Approximate values from a learned model for possibly hypothetical materials (not simulated directly).

compound; space group; case; functional; remark; result
amorphous Si65Al23Cu12 oxynitride with 33% N; -; -; ML-r2SCAN+rVV10; a learned potential made the glass; formation energy relative to the pure elements -2.2 eV/atom
PdCr2O6; Pnnm; -; ML-DFT-r2SCAN; without LO-TO splitting; top zone-centre optical mode 718 cm^-1
monoclinic W2Al3Nb10C7; No. 15; -; ML-DFT-r2SCAN; -; ω_p 2.7 eV
orthorhombic Fe2PtHo; No. 63; -; ML-DFT-r2SCAN; -; modulus of rigidity 47 GPa
cubic ZrSr6O8; No. 225; point defect Li_Sr; ML-DD-RSH-CAM; further charges may be stable; (0/+1) level relative to the valence band maximum 1.8 eV
amorphous Si43La37Al20 oxide; -; -; ML-DFT-r2SCAN; a learned potential made the glass; energy of formation (E_form) -3.3 eV/atom
orthorhombic SrRa2O3; No. 71; -; ML-DFT-r2SCAN; -; static ε_r 41
interface of SrSnO3 with AgTaO3 (substrate: SrTiO3(001)); -; -; an ML model of a dielectric-dependent hybrid+SOC; this method failed a lab check; electron barrier from the first layer into the second layer -0.2 eV
monoclinic Cr2Cs2O7; No. 15; point defect N_O; ML-r2SCAN with HSE06 band edges; further charges may be stable; (0/+1) level relative to the valence band maximum 1.7 eV
hexagonal Ag2Sr2AsP; No. 187; -; ML-r2SCAN+rVV10; -; m_e* 0.18 m_0
orthorhombic Ni3B(010)/fcc Cu(111) junction, coincidence cell 3; -; -; ML-r2SCAN+rVV10; this method failed a lab check; work of separation 4.0 J m⁻²
orthorhombic Ga2PdSr; No. 63; (170) surface; ML-DFT-r2SCAN; -; WF 3.1 eV
monoclinic NbLiOBr4; No. 5; -; ML-r2SCAN and r2SCAN+rVV10; -; high-frequency dielectric constant 4.6
rhombohedral CrMn2K3Cl12; No. 155; -; ML-r2SCAN+U+rVV10; -; m_e* 6 m_0
hexagonal BiSr3Na3P2; No. 189; -; ML-r2SCAN+rVV10; -; m_e* 0.23 m_0
Os(0001) on Ta-ended TaB2(0001) (aluminium diboride structure); -; -; ML-r2SCAN+rVV10; this method failed a lab check; work of separation 6.4 J m⁻²